Surrogate-model predictions

A-La2O3, F_O-I_O pair | estimated HSE06 | binding energy (positive if they attract) (between neutral defects): 1.13 eV
zinc-blende SiGe [F-43m], Sn on Ge's site next to interstitial Li, an ordered alloy | ML-estimated HSE06 | binding energy (positive if they attract) (Sn_Ge(0) + Li_i(+1) → Sn_Ge–Li_i(+1)): 0.09 eV
cubic diamond (C), Te_C-V_C pair | surrogate HSE06 | binding energy (positive if they attract) (Te_C(+2) + v_C(-1) → Te_C–v_C(+1)): 9.45 eV
cubic GaP, C_Ga-N_P pair | ML-HSE06 | binding energy (positive if they attract) (C_Ga(0) + N_P(0) → C_Ga–N_P(0)): 0.56 eV
monoclinic ZrO2, Cu_Zr-Sr_Zr pair | estimated HSE06 | binding energy (positive if they attract) (Cu_Zr(0) + Sr_Zr(0) → Cu_Zr–Sr_Zr(0)): 1.39 eV
4H-SiC [P63mc], S on C's site next to Zn on Si's site | ML-HSE06 | binding energy (positive if they attract) (S_C(+2) + Zn_Si(-1) → S_C–Zn_Si(+1)): 1.86 eV
α-BeO, N_O-Ti_Be pair | ML-estimated HSE06 | binding energy (positive if they attract) (N_O(-1) + Ti_Be(+2) → N_O–Ti_Be(+1)): 2.97 eV
monoclinic HfO2, Ca_Hf-Na_Hf pair | surrogate HSE06 | binding energy (positive if they attract) (Ca_Hf(0) + Na_Hf(0) → Ca_Hf–Na_Hf(0)): 1.13 eV
ordered Hf0.5Zr0.5O2 [Pc, no. 7], As_O-O_i pair, chemically ordered alloy | ML-predicted HSE06 | binding energy (positive if they attract) (As_O(+5) + O_i(0) → As_O–O_i(+5)): 2.99 eV
rutile TiO2 [P42/mnm, no. 136], Fe_Ti-K_i pair | ML-predicted HSE06 | binding energy (positive if they attract) (Fe_Ti(+1) + K_i(+1) + h⁺ → Fe_Ti–K_i(+3)): 0.09 eV
bixbyite In2O3 [Ia-3], Cl on O's site next to Ga on O's site | surrogate HSE06 | binding energy (positive if they attract) (Fermi level at the host's own trapped hole's level): -1.11 eV
theta-Al2O3, Ta_Al-N_i pair | surrogate HSE06 | binding energy (positive if they attract) (between neutral defects): 3.51 eV